Approximate values from a learned model (not calculations).

a-HfO₂–Pt₃Y interface
functional: ML-r²SCAN
remark: a learned potential made the glass
unrelaxed work of separation: 2.53 J/m²

crystalline Hf3TaN4 on amorphous Al2O3 with 4.5 O/nm² between them
functional: ML-r²SCAN
remark: a learned potential made the glass
unrelaxed work of separation: 4.70 J/m²

crystalline MoTaN2 on amorphous Al2O3 with 7 O/nm² between them
functional: ML-r²SCAN
remark: a learned potential made the glass
unrelaxed work of separation: 3.49 J/m²

a-HfO₂–Ti₃Mo interface
functional: ML-r²SCAN
remark: a learned potential made the glass
unrelaxed work of separation: 3.81 J/m²

a-Al₂O₃–Ba₃N interface
functional: ML-r²SCAN
remark: a learned potential made the glass
unrelaxed work of separation: 2.22 J/m²

a-HfO₂–largely disordered CrHf interface
functional: ML-r²SCAN
remark: a learned potential made the glass
unrelaxed work of separation: 4.16 J/m²

a-Al₂O₃–crystalline Al₃Mo interface
functional: ML-r²SCAN
remark: a learned potential made the glass
unrelaxed work of separation: 1.55 J/m²

crystalline PtW on amorphous Al2O3 with 7 O/nm² between them
functional: ML-r²SCAN
remark: a learned potential made the glass
unrelaxed work of separation: 1.77 J/m²

a-Al₂O₃–crystalline HfTi interface
functional: ML-r²SCAN
remark: a learned potential made the glass
unrelaxed work of separation: 4.25 J/m²

a-ZrO₂–crystalline Nb₃Al interface
functional: ML-r²SCAN
remark: a learned potential made the glass
unrelaxed work of separation: 3.10 J/m²

La3Os on amorphous SiO2
functional: ML-r²SCAN
remark: a learned potential made the glass
unrelaxed work of separation: 2.43 J/m²

a-SiO₂–PdTi interface
functional: ML-r²SCAN
remark: a learned potential made the glass
unrelaxed work of separation: 1.71 J/m²

a-ZrO₂–CoLa interface
functional: ML-r²SCAN
remark: a learned potential made the glass
unrelaxed work of separation: 3.03 J/m²

a-HfO₂–SbY interface
functional: ML-r²SCAN
remark: a learned potential made the glass
unrelaxed work of separation: 1.96 J/m²

a-HfSiO₄–crystalline Ti₃ZrN₄ interface
functional: ML-r²SCAN
remark: a learned potential made the glass
unrelaxed work of separation: 1.14 J/m²

a-HfSiO₄–SbTa interface, interfacial oxygen 4.5 nm⁻²
functional: ML-r²SCAN
remark: a learned potential made the glass
unrelaxed work of separation: 1.09 J/m²

a-Al₂O₃–crystalline Ni₃MoN₄ interface
functional: ML-r²SCAN
remark: a learned potential made the glass
unrelaxed work of separation: 1.29 J/m²

a-Al₂O₃–Ni₃Ag interface
functional: ML-r²SCAN
remark: a learned potential made the glass
unrelaxed work of separation: 0.88 J/m²

Ti3La on amorphous SiO2
functional: ML-r²SCAN
remark: a learned potential made the glass
unrelaxed work of separation: 2.50 J/m²

a-HfO₂–Sc₃Be interface
functional: ML-r²SCAN
remark: a learned potential made the glass
unrelaxed work of separation: 4.21 J/m²

a-Al₂O₃–Nb₃Sn interface
functional: ML-r²SCAN
remark: a learned potential made the glass
unrelaxed work of separation: 1.00 J/m²

Fe3Pd on amorphous HfO2
functional: ML-r²SCAN
remark: a learned potential made the glass
unrelaxed work of separation: 1.55 J/m²

a-Al₂O₃–crystalline MoZrC₂ interface, interfacial oxygen 4.5 nm⁻²
functional: ML-r²SCAN
remark: a learned potential made the glass
unrelaxed work of separation: 2.52 J/m²

a-HfSiO₄–Ta₃Ru interface
functional: ML-r²SCAN
remark: a learned potential made the glass
unrelaxed work of separation: 2.16 J/m²